## γ-Sr2GeSe4(010)/tetragonal CuAlS2(110) interface
ML-r2SCAN+rVV10 results
remark: this method failed a lab check
work of separation: 0.62 J/m²

## Bi2Cr2S2Si2Te7 in R-3, rhombohedral, substitutional Rh impurity at the Cr site (Rh_Cr)
an ML model of the study of a defect (r2SCAN+rVV10, against HSE06's band edges) results
remark: further charges may be stable
defect's formation energy in mid-gap, under the growth that favours it: 1.10 eV

## AlN5Ti4 in P3m1, trigonal, (0001) surface plane
ML-DFT (PBEsol) results
surface energy: 1.80 J/m²

## In4Se7Sn in Pc, monoclinic, 300 K
ML-r2SCAN+rVV10 results
isotopically pure lattice thermal conductivity: 0.52 W/(m K)

## Au2CaZn in Pmmn, orthorhombic
ML-r2SCAN meta-GGA results
estimated band gap: 0.00 eV

## tellurium barium oxide glass (Te0.9Ba0.1O1.9)
ML-r2SCAN meta-GGA results
remark: a learned potential made the glass
static dielectric constant: 23.0

## Hf2Ta4C5 in R-3m, (0001) surface
ML-r2SCAN meta-GGA results
surface energy: 2.76 J/m²

## LaCuCdAs2 in P3m1
ML-r2SCAN+rVV10 results
remark: without LO-TO splitting
top optical phonon: 192 cm⁻¹

## IK3O in P6_3/mmc, hexagonal
ML-r2SCAN+rVV10 results
mean electron mass: 0.38 electron masses

## amorphous SiO2/HfO2 gate stack with 75% B–25% Y oxide dipole layer
ML-r2SCAN meta-GGA results
remark: a learned potential made the glass; this method failed a lab check; the HfO2 is largely crystalline
threshold shift: -0.229 V

## N20Sr3Ti9 in P1, triclinic, V_Sr migration, ion charge: 2, path: the easiest
ML-r2SCAN+U on a learned potential's paths results
migration barrier: 1.88 eV

## Te-As-Ge-Se glass (29 at.% As, 21 at.% Ge and 20 at.% Se, balance Te)
ML-r2SCAN+rVV10 results
remark: a learned potential made the glass
formation energy: 0.02 eV/atom

## MnRhRuSn in F-43m, cubic, (210) surface plane
ML-DFT (PBEsol) results
work function: 4.40 eV

## titanium silicon aluminum oxide glass (Ti0.51Si0.34Al0.15O1.925)
an ML model of a learned potential results
density: 3.16 g/cm³

## zinc orthogermanate in Imma, orthorhombic, (101) surface plane, from the bulk band edges
ML-r2SCAN meta-GGA results
ionization potential: 5.04 eV

## Ba2O5S in C2/m, monoclinic
ML-r2SCAN meta-GGA results
hole mass: 2.83 m_e